Estimates, from a fitted model

For each compound: ML-estimated static dielectric constant; ML-estimated band gap energy [electronvolts]; ML-estimated Debye temperature Θ_D [K]; ML-estimated formation enthalpy [eV per atom]; ML-estimated thermal conductivity k [W/(cm K)]
strontium tantalum zinc oxide (Sr3Ta2ZnO9) is 32.2, 4.47, 364, -3.14, 0.0232
PbTi0.2Hf0.8O3 is 115, 3.68, 316, -2.69, 0.0141
TaGeBO6 is 16.1, 4.41, 528, -2.58, 0.061
SmTa0.95TiV0.05O6 is 40.2, 3.46, 453, -3.40, 0.0207
Zn2FeClO3 is 10.3, 2.23, 358, -1.65, 0.0420
Ce3CuB2As3O16 is 9.9, 3.41, 420, -2.55, 0.0290
FeH3 (iron trihydride) is 18.6, 2.78, 734, 0.08, 0.173
Ba2Cu(ClO)2 is 9.5, 2.08, 263, -2.42, 0.0255